# Neural-network predictions for materials that may not exist

Within ML-r²SCAN, K2LiInF6 (space group Fm-3m) is found to have a Poisson ratio of 0.262.

Ca4SnSb (space group P4/mmm) was studied in ML-r²SCAN, where its elastic constant (C33) equals 71 GPa.

Within ML-r2SCANh, of the electrons alone, at long wavelengths, TlBi2O4Cl (space group P4/mmm, tetragonal) is found to have a birefringence of 0.152.

calcium nickel phosphide (CaNi2P4) (space group I4/mmm, tetragonal) was studied in ML-r²SCAN, where its elastic constant (C12) equals 74 GPa.